Approximate values from a learned model for real and hypothetical materials (not calculations).

We ran ML-HSE on ThW2O8 (P2_13, #198) and found that its n is 1.73.